Task: estimate the ML-r2SCAN+rVV10 with HSE06 band edges result for a NdOCl(001)/Y₂SiO₅(111̄) stack (remark: 4f levels left out).
Answer: valence band step from Y₂SiO₅ to NdOCl -0.24 eV

Q: What does ML-DFT (r2SCAN) give for RbLaSiC₄N₈ [P2₁2₁2, #18]?
A: The static dielectric constant ε_0 is 7.5.

Task: estimate the ML-DFT (r2SCAN) result for a neutral N-site vacancy (V_N) in anti-bixbyite magnesium nitride (N-rich).
Answer: E_form 3.79 eV

Q: What does ML-r2SCAN with hybrid band edges give for the a-NbScO₄/GaN heterojunction (remark: a learned potential made the glass; this method failed a lab check)?
A: The conduction band step from GaN to NbScO₄ is 1.12 eV.

Q: What does ML-DFT (r2SCAN) give for Sn2AgMg3 [Pnma]?
A: The K_0 is 52 GPa.

Q: What does ML-DFT (r2SCAN) give for Au₂Pd₃Si [Immm, #71]?
A: The formation enthalpy is -0.34 eV/atom.

Q: What does ML-DFT (r2SCAN) give for the interface between TaRh₃ and GaN(101̄0)?
A: The interface energy E_int is 2.01 J m⁻².

Q: What does ML-DFT (r2SCAN) give for Au₁₂PtSn₂Ni₄ [Fmmm, #69]?
A: The shear modulus of elasticity is 28.3 GPa.

Task: estimate the ML-DFT (r2SCAN) result for amorphous Sb30Se39S31 (remark: a learned potential made the glass).
Answer: low-frequency dielectric constant 20.2

Q: What does ML-DFT (r2SCAN) give for Be₃CuNiCo₂ [I4mm, #107]?
A: The shear modulus of elasticity is 107 GPa.

Q: What does ML-DFT (r2SCAN) give for TlHf₃C₂ [P6₃/mmc, #194]?
A: The shear modulus of elasticity is 117 GPa.

Task: estimate the ML-DFT (r2SCAN) result for La6Y5S5N6 [P21/c].
Answer: shear modulus of elasticity 66 GPa